Estimates, from a fitted model

For ordered Sr₁.₂₅Ca₀.₇₅Ge: ML-estimated hardness ≈ 0.9 GPa